{"compound": "hilgardite-type Sr2B5O9Cl", "method": "ML-r²SCAN", "splitting between the lowest and second-lowest conduction bands [eV]": 0.40}
{"compound": "intermetallic Zr4CoCu3", "space_group": "I4/mmm", "method": "ML-r²SCAN", "reflectance at a wavelength of 450 nm [%]": 41.3}
{"compound": "Mg2AlNbO6 (magnesium aluminum niobium oxide)", "space_group": "P-1", "method": "ML-r²SCAN", "electron effective mass along c [mₑ]": 2.16}
{"compound": "intermetallic Sr4Pd3Bi8", "space_group": "P-4m2", "method": "ML-r2SCAN+rVV10", "ε2^inter(1.25 eV)": 16.0}
{"compound": "Lu2(SnN2)3", "space_group": "Imm2", "method": "ML-r²SCAN", "Eb (hole polaron) [meV]": 96}
{"compound": "Ti3TmIn2C2 (titanium thulium indium carbide)", "space_group": "P3m1", "method": "ML-r²SCAN", "sound velocity vT (shear mode) [km/s]": 3.51}
{"compound": "Cs3NpF6", "space_group": "C2/m", "method": "ML-r2SCAN+rVV10", "CB1–CB2 separation within the CBM spin channel [eV]": 0.76}
{"compound": "KBa2Bi2O7 (potassium barium bismuth oxide)", "space_group": "I4/mmm", "method": "ML-r²SCAN", "density of states at the Fermi level [per eV per atom]": 0.097}
{"compound": "La2GaMoO6 (lanthanum gallium molybdenum oxide)", "space_group": "P21/c", "system": "(001) face", "method": "ML-r2SCAN+U", "predicted E_gap at the surface [eV]": 1.84}
{"compound": "Tl2HBr3", "space_group": "C2/c", "method": "ML-r2SCAN+rVV10 shifted to the HSE06 gap", "refractive index at 589 nm": 2.28}
{"compound": "intermetallic Co2MnAl", "space_group": "F-43m", "method": "ML-r²SCAN", "reflectance at the dip [%]": 44.9}
{"compound": "Nb3CoGe3Ru2", "space_group": "P4/nmm", "method": "ML-r²SCAN", "magnetic ordering temperature in the mean-field approximation [K]": 168}